These notes report only estimates from a machine-learned model of what the named methods would give, not calculations or measurements. Some random noise has been added.

What does surrogate HSE06 give for the neutral complex binding energy of SiGe, ordered as zinc blende (the real alloy is random) with one W atom in place of a host Ge atom sitting right next to the Cu interstitial? about 2.3 eV.
The short answer is that the surrogate HSE06 binding energy (energy released when two neutral defects form a neutral pair) for substitutional S as a nearest neighbour of Y occupying one Ge site in Ge (Fd-3m) is 2.8 eV.
The entry for the interface between Ag(001) and HfC(001) (rock salt structure) containing N at 2/3 monolayer coverage (remark: not checked against measurements) records the surrogate r2SCAN relaxed interfacial work of separation as 0.97 J/m².
According to surrogate HSE06, the neutral-pair binding energy for Cr substituting for Ge and an interstitial Zr atom side by side in rutile GeO2 equals 3.31 eV.
The surrogate r2SCAN functional places the segregation energy (final minus initial energy as the dopant leaves the semiconductor interior for the best interface site) for one As atom in place of a host Si atom at the interface of Si(110) with an overlayer of In (remark: an idealized interface) at -1.10 eV.
Surrogate r2SCAN | the N interstitial at the junction of amorphous Sc0.9Hf0.1O1.55 and Si(001) (remark: an idealized interface; a learned potential made the glass) | interface segregation energy (lowest-energy interface site minus semiconductor bulk site) | about -1.7 eV
System: the Ag(111)/MoO2(-101) (tugarinovite structure) stack with 12.0 F atoms per square nanometre between the layers (remark: this method has passed no lab check, and failed one on pairs that react); functional: surrogate r2SCAN+rVV10; impurity-modified work of separation: about 1.51 J/m².
In the surrogate r2SCAN description of the O interstitial at the plane of contact between ZrRh3 and Si(001) (remark: an idealized interface), the interfacial segregation energy is -0.3 eV.
For an interface between Pt3Si and SiGe(001) containing an extra H atom between lattice sites (remark: an idealized interface), we find the surrogate r2SCAN segregation energy (best interface site versus semiconductor bulk, negative values favour pile-up) to be about -0.8 eV.
